The following values are all machine-learning estimates of the named functional's results, rather than calculations or measurements. Some random noise has been added.

If estimated HSE06 is used for the Ca_Ge substitutional defect adjacent to substitutional Ni in Ge, the resulting pair dissociation energy (energy needed to split the neutral pair into isolated neutral defects) is about 1.6 eV.
If estimated HSE06 is used for Co substituting for Al directly beside N on the O sublattice in α-Al2O3, the resulting neutral-pair binding energy (positive when the pair is more stable than its separate neutral parts) is 0.3 eV.
For a vacancy with one Be and two Zn on neighbouring lattice sites in Si (Fd-3m) (remark: all defects neutral), estimated HSE06 gives the total cluster binding energy as about 4.91 eV.
Based on estimated HSE06, the stepwise interstitial binding energy for the defect in Ge (Fd-3m) made by adding one Ti atom in an interstitial position to a cluster of one Ga substituted next to a vacancy (remark: all defects neutral) is estimated at 2.8 eV.
In this work, the segregation energy per atom (most stable interface position minus a position inside the semiconductor) for one Al atom in place of a host Si atom sitting between the HfGe2 film and the Si(110) surface (remark: an idealized interface) at the estimated r2SCAN level is -1.51 eV.
Entry for the Ga-on-Si substitution adjacent to the Au_Si substitutional defect in SiGe, ordered as zinc blende (the real alloy is random) (remark: all defects neutral): estimated HSE06 binding energy = 0.4 eV.
Modelling the Pt interstitial in the first coordination shell of Bi on the Sn sublattice in SnO2 (remark: all defects neutral) with estimated HSE06, one finds that the binding energy is about 1.39 eV.
The estimated HSE06 neutral-pair binding energy (positive when the pair is more stable than its separate neutral parts) for Sn at a site normally held by Ge paired with As on the Si sublattice at nearest-neighbour distance in SiGe, ordered as zinc blende (the real alloy is random) is about 0.30 eV.
Question: For the Re(0001)/tungsten carbide-type MoC(10-10) interface after the addition of 0.58 ML of N (remark: not checked against measurements), what is the interfacial work of separation in estimated r2SCAN? Answer: about 2.23 J/m2.
